Estimates for ideal, clean interfaces

We ran ML-estimated r2SCAN+rVV10 on a MgB2 (10-11) (P6/mmm)/Hf3Si2 (110) (P4/mbm) stack and found that its W_sep is 3.98 J/m^2.
When Im-3m W(100) on P-43m Cu3TaS4(100) is calculated with ML-estimated r2SCAN+rVV10 (remark: this method failed a lab check: work of separation), the W_sep is 2.47 J/m^2.
We ran ML-estimated r2SCAN+rVV10 on a PrHg (110) (Pm-3m)/Sr3V2O8 (01-12) (R-3m) stack (remark: this method failed a lab check: work of separation) and found that its W_sep is 1.33 J/m^2.
We ran ML-estimated r2SCAN+rVV10 on a Ti3AlN (111) (Pm-3m)/Ni (100) (Fm-3m) stack and found that its W_sep is 5.12 J/m^2.
We ran ML-estimated r2SCAN+rVV10 on Cmcm CaTi2O4(001) on P6/mmm HfB2(10-11) and found that its W_sep is 2.05 J/m^2.
When a NbN (10-10) (P-6m2)/FeP2 (010) (Pnnm) stack is calculated with ML-estimated r2SCAN+rVV10 (remark: this method failed a lab check: work of separation), the W_sep is 1.49 J/m^2.
When a CuAl2 (110) (I4/mcm)/Ta5Si3 (110) (I4/mcm) stack is calculated with ML-estimated r2SCAN+rVV10, the W_sep is 3.74 J/m^2.
When a NiGe (101) (Pnma)/Ir3Si4 (100) (Pnma) stack is calculated with ML-estimated r2SCAN+rVV10, the W_sep is 2.97 J/m^2.
When a HfO2 (001) (P42/nmc)/SiO2 (101) (I-42d) stack is calculated with ML-estimated r2SCAN+rVV10, the W_sep is 2.63 J/m^2.
When Cmcm ScGe2(010) on Pnma TiSi(001) is calculated with ML-estimated r2SCAN+rVV10, the W_sep is 2.43 J/m^2.
When a Sr (10-11) (P63/mmc)/RbTmO2 (10-11) (R-3m) stack is calculated with ML-estimated r2SCAN+rVV10 (remark: this method failed a lab check: work of separation), the W_sep is 0.89 J/m^2.
When I4/mcm V5Si3(100) on P4/nmm TaMoN(001) is calculated with ML-estimated r2SCAN+rVV10, the W_sep is 2.79 J/m^2.
When a Ti3Al (10-10) (P63/mmc)/TiSb2 (112) (I4/mcm) stack is calculated with ML-estimated r2SCAN+rVV10, the W_sep is 3.26 J/m^2.
We ran ML-estimated r2SCAN+rVV10 on a Ta2N (11-2-1) (P-31m)/MgF2 (101) (P42/mnm) stack (remark: this method failed a lab check: work of separation) and found that its W_sep is 1.23 J/m^2.
When a VB2 (10-11) (P6/mmm)/CuS2 (110) (Pa-3) stack is calculated with ML-estimated r2SCAN+rVV10, the W_sep is 1.85 J/m^2.
When P6222 CrSi2(10-10) on F-43m ScPdSb(100) is calculated with ML-estimated r2SCAN+rVV10, the W_sep is 2.74 J/m^2.
When a TaAs2 (20-1) (C2/m)/Zr2Si (101) (I4/mcm) stack is calculated with ML-estimated r2SCAN+rVV10, the W_sep is 2.93 J/m^2.
When P6/mmm YSi2(10-11) on Pm-3m TmTl(110) is calculated with ML-estimated r2SCAN+rVV10, the W_sep is 1.81 J/m^2.
When a GaSb (100) (F-43m)/Ba2ZrO4 (001) (I4/mmm) stack is calculated with ML-estimated r2SCAN+rVV10, the W_sep is 1.05 J/m^2.
When an AuSn (0001) (P63/mmc)/GaN (110) (F-43m) stack is calculated with ML-estimated r2SCAN+rVV10 (remark: this method failed a lab check: work of separation), the W_sep is 1.3 J/m^2.
When Al (001) deposited on scheelite-structured CaWO4 (112) is calculated with ML-estimated r2SCAN+rVV10 (remark: this method failed a lab check: a work of adhesion's change between two substrates), the W_sep is 0.62 J/m^2.
When K(110) on LaAlO3(10−14) (rhombohedral perovskite structure) is calculated with ML-estimated r2SCAN+rVV10 (remark: this method failed a lab check: a work of adhesion's change between two substrates), the W_sep is 0.58 J/m^2.
When a ZrRu (111) (Pm-3m)/Co (0001) (P63/mmc) stack is calculated with ML-estimated r2SCAN+rVV10, the W_sep is 4.01 J/m^2.
We ran ML-estimated r2SCAN+rVV10 on Ce (001) deposited on ruthenium diboride-structured OsB2 (210) (remark: this method has passed no lab check, and failed one on pairs that react) and found that its W_sep is 3.8 J/m^2.